Estimates, from a fitted model

Columns: ML-estimated shear modulus [GPa]; ML-estimated compression modulus [GPa]
AlTiLaCaO$_6$ is 101 164
VGa$_3$Y$_4$O$_{13}$ is 69 158
Sc3CrS3O9 is 40.6 95
Fe$_7$H$_7$C$_8$ is 52 90
GaRbO$_2$ is 32.8 74
Ba2La2CoW2O12 [R-3m] is 55 123
TiZrSm$_2$O$_7$ [Fd-3m, no. 227] is 91 174
Sr$_2$OCl$_2$ is 20.4 45.5
Ni$_{0.9}$Ir$_{0.1}$ is 91 207
CuAl2Se4 is 21.6 49.5
Mg$_{0.85}$Na$_{0.15}$O is 104 142
RbAs7 is 11.5 17.7
PbMgCsSe$_3$ is 10.3 19.1
GaNi2 is 59 174
VTaHf is 40.4 135
Hf0.97Zr0.03 is 54 110